Source of all values: a machine-learned model estimating the named method's output, not calculations or measurements. Some random noise has been added.

When the Se_Si substitutional defect in the interfacial region of Hf2Cu (relaxed from COD 1524980)/SiGe(110) (remark: an idealized interface) is treated with ML-estimated r2SCAN meta-GGA, the best-site segregation energy (interface minus semiconductor interior) is -2.2 eV.
For a substitutional Ga atom placed at the TaC (rock salt)-on-Si(110) interface (remark: an idealized interface), the dopant segregation energy (best interface site relative to the semiconductor interior, negative if the interface is preferred) expected from ML-estimated r2SCAN meta-GGA is -0.82 eV.
The value we adopt for the ML-estimated r2SCAN meta-GGA energy of segregation (dopant at the optimal interface site minus dopant in the semiconductor) of interstitial Al at the junction of LaGe (relaxed from COD 7222537) and SiGe(001) (remark: an idealized interface) is -2.94 eV.
Applied to a substitutional P atom at the interface that Si(110) forms with SrSi (remark: an idealized interface), ML-estimated r2SCAN meta-GGA gives the segregation energy as -0.80 eV.
In ML-estimated r2SCAN meta-GGA, the interface segregation energy (lowest-energy interface site minus semiconductor bulk site) associated with the TiN/Si(111) heterointerface hosting the N interstitial (remark: an idealized interface) is -2.3 eV.
The entry for substitutional C in the interfacial region of a-Zn0.7Zr0.3O1.3/Si(001) (remark: an idealized interface; a learned potential made the glass) records the ML-estimated r2SCAN meta-GGA segregation energy (minimum dopant energy over interface sites minus its energy within the semiconductor) as -0.8 eV.
Note that the ML-estimated r2SCAN meta-GGA solute segregation energy (energy with the dopant at its preferred interface site less that with it in the semiconductor) for an interface between Pd5In3 and Si(111) containing substitutional Al on the Si site (remark: an idealized interface) is -1.8 eV.
We consider one P atom in place of a host Si atom where V3Ge (relaxed from COD 1538974) meets Si(001) (remark: an idealized interface), for which the ML-estimated r2SCAN meta-GGA dopant segregation energy is about -1.0 eV.
Question: For one Hf atom in an interstitial position at the a-SiO1.22N0.52/Si(001) interface (remark: an idealized interface; a learned potential made the glass), what is the segregation energy (negative when the best interface site is more stable than a site inside the semiconductor) in ML-estimated r2SCAN meta-GGA? Answer: -1.0 eV.
Q: What is the ML-estimated r2SCAN meta-GGA segregation energy (dopant energy at the best interface site minus that inside the semiconductor) for Cl at an interstitial site at the Si(001) face beneath a layer of Os (remark: an idealized interface)? A: -3.4 eV.
At the ML-estimated r2SCAN meta-GGA level, the interface segregation energy for one B atom in place of a host Ge atom in the interfacial region of SrSi/Ge(001) (remark: an idealized interface) is -0.2 eV.
Going by ML-estimated r2SCAN meta-GGA, the dopant segregation energy (positive if the dopant prefers the semiconductor interior to every interface site) for the Li/Si(111) interface with a single F interstitial (remark: an idealized interface) should be about -4.4 eV.
In the case of an interface between La (fcc) and Ge(111) containing substitutional Ga (remark: an idealized interface), the interfacial segregation energy (energy at the preferred interface site, taking the semiconductor interior as zero) from ML-estimated r2SCAN meta-GGA is about -1.7 eV.
Next is one Ag atom in an interstitial position at the interface between a-Al0.9Mg0.1O1.45 and SiGe(001) (remark: an idealized interface; a learned potential made the glass), where ML-estimated r2SCAN meta-GGA puts the segregation energy per dopant atom at about -1.8 eV.
